According to ML-r2SCAN, non-crystalline K₀.₄₂Si₀.₄Y₀.₁₈O₁.₂₈ (remark: a learned potential made the glass) has a zero-frequency dielectric constant of 8.2.

According to ML-r2SCAN, non-crystalline tin zinc indium oxide (Zn/(Sn+Zn+In) = 0.22, In/(Sn+Zn+In) = 0.21) (remark: a learned potential made the glass) has a zero-frequency dielectric constant of 15.0.

According to ML-r2SCAN, amorphous Sb83Mo17 oxide (remark: a learned potential made the glass) has a zero-frequency dielectric constant of 15.9.

At the ML-r2SCAN level, non-crystalline yttrium calcium zirconium oxynitride (Y₀.₆₇Ca₀.₁₉Zr₀.₁₄O₀.₆₇₇N₀.₅₃₂) (remark: a learned potential made the glass) shows a zero-frequency dielectric constant of 20.6.

At the ML-r2SCAN level, non-crystalline Se₀.₄As₀.₃₂Ge₀.₁₇P₀.₁₁ (remark: a learned potential made the glass) shows a zero-frequency dielectric constant of 12.2.

At the ML-r2SCAN level, non-crystalline hafnium strontium oxynitride (Hf₀.₈₁Sr₀.₁₉O₁.₆₂₆N₀.₁₂₂) (remark: a learned potential made the glass) shows a zero-frequency dielectric constant of 17.9.

According to ML-r2SCAN, non-crystalline Si₀.₈₁Al₀.₁₃Y₀.₀₆Ox (remark: a learned potential made the glass) has a zero-frequency dielectric constant of 4.69.

At the ML-r2SCAN level, non-crystalline BCNH (atomic ratio B:C:N:H = 19:21:28:32, 2.376 g/cc) (remark: a learned potential made the glass) shows a zero-frequency dielectric constant of 6.37.

According to ML-r2SCAN, non-crystalline Y₀.₅₂Si₀.₄₈O₁.₇₄ (remark: a learned potential made the glass) has a zero-frequency dielectric constant of 11.2.

At the ML-r2SCAN level, amorphous Si69Ni31 oxynitride with 12% N (remark: a learned potential made the glass) shows a zero-frequency dielectric constant of 5.90.

At the ML-r2SCAN level, non-crystalline Hf₀.₅₁Si₀.₂₄Al₀.₁₉Nb₀.₀₆O₁.₉₄ (remark: a learned potential made the glass) shows a zero-frequency dielectric constant of 12.4.

At the ML-r2SCAN level, non-crystalline Se₀.₃₈Ge₀.₃₃Ga₀.₁₈S₀.₁₁ (remark: a learned potential made the glass) shows a zero-frequency dielectric constant of 17.9.

According to ML-r2SCAN, non-crystalline Ti₀.₆₄Mg₀.₁₉Bi₀.₁₁Ge₀.₀₆O₁.₇₆ (remark: a learned potential made the glass) has a zero-frequency dielectric constant of 25.0.

At the ML-r2SCAN level, non-crystalline As₀.₆₅Te₀.₃₅ (remark: a learned potential made the glass) shows a zero-frequency dielectric constant of 22.5.

According to ML-r2SCAN, amorphous Si92Y8 oxynitride with 63% N (remark: a learned potential made the glass) has a zero-frequency dielectric constant of 8.1.

According to ML-r2SCAN, non-crystalline B₀.₄₃La₀.₄₃Al₀.₀₇Si₀.₀₇O₁.₅₄ (remark: a learned potential made the glass) has a zero-frequency dielectric constant of 13.5.

According to ML-r2SCAN, non-crystalline Hf₀.₅₄Ta₀.₂₄Al₀.₂₂O₂.₀₁ (remark: a learned potential made the glass) has a zero-frequency dielectric constant of 16.8.

According to ML-r2SCAN, non-crystalline hafnium lanthanum zirconium oxynitride (Hf₀.₆₄La₀.₂₅Zr₀.₁₁O₀.₉₅₇N₀.₆₁₂) (remark: a learned potential made the glass) has a zero-frequency dielectric constant of 24.6.

At the ML-r2SCAN level, non-crystalline Zn₀.₈₆W₀.₀₈Ga₀.₀₆Ox (remark: a learned potential made the glass) shows a zero-frequency dielectric constant of 13.7.

At the ML-r2SCAN level, non-crystalline Ge₀.₆Ti₀.₃₂Ba₀.₀₈O₁.₉₂ (remark: a learned potential made the glass) shows a zero-frequency dielectric constant of 10.6.

According to ML-r2SCAN, amorphous W64Te36 oxide (remark: a learned potential made the glass) has a zero-frequency dielectric constant of 17.8.

At the ML-r2SCAN level, non-crystalline SiCNH (atomic ratio Si:C:N:H = 26:47:5:22, 1.934 g/cc) (remark: a learned potential made the glass) shows a zero-frequency dielectric constant of 8.1.

According to ML-r2SCAN, non-crystalline Lu₀.₅₇Zr₀.₂₇W₀.₁₆O₁.₈₈ (remark: a learned potential made the glass) has a zero-frequency dielectric constant of 17.1.

According to ML-r2SCAN, non-crystalline Sn₀.₆₁Al₀.₂₅Ge₀.₁₄O₁.₈₈ (remark: a learned potential made the glass) has a zero-frequency dielectric constant of 12.6.